Estimated by a model fitted to DFT

Formula & Space group & System & Theory & Result \\
\hline
wurtzite GaN & P63mc & Cl on N's site next to Hf on Ga's site & ML-estimated hybrid DFT (HSE06) & Eb for neutral defects (energy released on pairing) 0.17 eV \\
C & Fd-3m & vacancy of C next to interstitial F & ML-predicted hybrid DFT (HSE06) & Eb for (V_C–F_i)^2- formed from V_C^- + F_i^- (energy released on pairing) 2.84 eV \\